compound; symmetry; system; functional; remark; result
LaSc0.25Al0.75O3/PbTi0.5Sn0.5O3 heterostructure on a (001) AgTaO3 substrate; -; -; an ML model of a dielectric-dependent hybrid + SOC; this method failed a lab check; CBO (second layer − the first layer) -1.9 eV
monoclinic C9H7SeO4Zn; #15; V_{O}; ML-r²SCAN+rVV10 with HSE06 band edges; further charges may be stable; (0/−) thermodynamic transition level above the valence band edge 3.8 eV
hexagonal La3LuO6; #187; -; ML-HSE; -; predicted electronic band gap 4.5 eV
orthorhombic ordered Mg0.5Cd0.5O; #28; temperature: 300; ML-r²SCAN+rVV10; -; r2SCAN-BTE orientationally averaged lattice thermal conductivity at 300 K in the isotopically pure limit 15 W/mK
lanthanum yttrium oxide (110) [Pnma]/scandium chloride (0001) [R-3]; -; -; ML-r²SCAN+rVV10; this method failed a lab check; work of separation W_sep 0.3 J/m²
calcium(001) on strontium fluoride (110); -; -; ML-r²SCAN+rVV10 with HSE06 band edges; -; E_c − E_F at the interface 1.4 eV
monoclinic Tm3Ag3Se2S4; #9; -; ML-HSE; -; optical permittivity ε_opt 6.7
amorphous Si21Se66S13; -; -; ML-r²SCAN+D3; a learned potential made the glass; predicted E_g (without band tails) 2.0 eV
I41/amd NbBO4(110) on Fm-3m KBr(100); -; -; ML-r²SCAN+rVV10; this method failed a lab check; work of separation W_sep 0.2 J/m²
LiBa2CdSrN3; Cc; (010) surface; ML-r²SCAN; -; E_surf 0.6 J/m²
tetragonal MgMnCo2Ge2; #129; -; ML-r²SCAN; -; electron-phonon resistivity at 300 K 40 μΩ cm
amorphous Nb90Si10 oxynitride with 50% N; -; -; ML-r²SCAN; a learned potential made the glass; DC dielectric constant 29
orthorhombic RbSnSe(PSe4); #33; -; ML-HSE; -; predicted electronic band gap 2.1 eV
AgMg(110) on niobium nitride (001); -; -; ML-r²SCAN+rVV10; this method failed a lab check; work of separation W_sep 1.5 J/m²
tetragonal Ti3Ge2; #127; -; ML-r²SCAN; -; incompressibility 140 GPa
tetragonal Co5Ag2B; #140; (100)-oriented surface; ML-RPBE; -; RPBE-calculated adsorption energy E_ads for CO -1.3 eV
orthorhombic MgCrRhS4; #74; -; ML-r²SCAN; -; optical permittivity ε_opt 9
strontium germanate/KNb0.5Ta0.5O3 heterostructure on a (001) LaAl0.75Ga0.25O3 substrate; -; -; an ML model of a dielectric-dependent hybrid + SOC; this method failed a lab check; CBO (second layer − the first layer) 0.7 eV
orthorhombic NiSi3; #51; -; ML-HSE; -; predicted electronic band gap 0.0 eV
amorphous Si90Co10 oxynitride with 37% N; -; -; ML-r²SCAN; a learned potential made the glass; DC dielectric constant 6.0
Sr7PbCu8O16; I4/mmm; neutral O vacancy, O-rich; ML-r²SCAN+U; -; formation energy 1.7 eV
vanadium phosphide/4H-SiC(000-1) interface; -; -; ML-r²SCAN; -; energy per unit interface area 1.6 J/m²
monoclinic C7H7CuNO6; #15; O_{i}; ML-HSE; further charges may be stable; (0/−) thermodynamic transition level above the valence band edge 2.3 eV
orthorhombic Cu2BeGeTe2S2; #42; -; ML-r²SCAN+rVV10; -; ΔE_f -0.3 eV atom⁻¹